Output of a DFT surrogate for known or invented materials (not calculations)

- tetragonal ZrFe₂Ga₂C in P4/mmm: ML-r2SCAN elastic tensor component C33 267 GPa
- monoclinic Ba₂Ti₆O₁₃ in C2/m: ML-r²SCAN+U elastic tensor component C33 248 GPa
- orthorhombic TiV₂Ga in Fmm2: ML-r2SCAN elastic tensor component C33 217 GPa
- triclinic Fe₃(IrO₄)₂(O₂)₄ in P1: ML-r²SCAN+U elastic tensor component C33 61 GPa
- V2Au3Ge2 in R3m: ML-r2SCAN elastic tensor component C33 169 GPa
- tetragonal TaPd₆Ge in P4/mmm: ML-r2SCAN elastic tensor component C33 262 GPa
- rhombohedral KCuNO in R3m: ML-r2SCAN elastic tensor component C33 84 GPa
- Be4MnSe5 in Cm: ML-r2SCAN elastic tensor component C33 133 GPa
- orthorhombic Ba₂MgPd₃Sn₄ in Pmc2₁: ML-r²SCAN+rVV10 elastic tensor component C33 92 GPa
- triclinic Sm₁₂H₁₂Tb₂O₁₆ in P1̄: ML-r²SCAN+rVV10 elastic tensor component C33 196 GPa
- rhombohedral SrDyTeSe in R3m: ML-r²SCAN+rVV10 elastic tensor component C33 92 GPa
- monoclinic TaVNb₄ in C2/m: ML-r2SCAN elastic tensor component C33 234 GPa